About these data: all values are estimated by a machine-learned model of the named method and are neither calculated nor measured. Some random noise has been added.

The ML-HSE06 functional places the pair binding energy (neutral charge states, negative if unbound) for the first-neighbour pair formed by Sc at a site normally held by In and an interstitial Zr atom in crystalline InGaZnO4, with Ga and Zn ordered in rows at 1.0 eV.
The ML-HSE06 prediction for the pair binding strength (energy by which the neutral pair lies below its separate neutral constituents) of the Fe interstitial and substitutional Hf on the In site on neighbouring sites in crystalline InGaZnO4, with Ga and Zn ordered in rows is about 0.1 eV.
According to ML-HSE06, the pair dissociation energy (energy needed to split the neutral pair into isolated neutral defects) for a single C adatom next to Sb at a site normally held by S in monolayer WS2 equals -0.30 eV.
Our ML-HSE06 estimate of the pair binding strength (energy by which the neutral pair lies below its separate neutral constituents) for the 1NN complex of a single O atom replacing N with the Cl_i defect in wurtzite GaN is about 2.95 eV.
Evaluating the defect binding energy (pair and separate parts all uncharged, positive means bound) for the Zr interstitial adjacent to an extra C atom between lattice sites in rutile SnO2 with ML-HSE06 gives 1.7 eV.
Evaluating the association energy (energy released on pairing, with all species neutral) for TiO2 (I41/amd) with an interstitial C atom sitting right next to La substituting for Ti with ML-HSE06 gives 2.02 eV.
If ML-HSE06 is used for a single La atom replacing Si as a nearest neighbour of one Ca atom in place of a host Si atom in SiC (F-43m), the resulting defect binding energy (pair and separate parts all uncharged, positive means bound) is about 0.1 eV.
The ML-HSE06 functional places the pair stabilization energy (energy saved by combining two neutral defects into a neutral complex) for a complex of B substituting for Sc and the Fe interstitial at nearest-neighbour separation in bixbyite Sc2O3 at 2.2 eV.
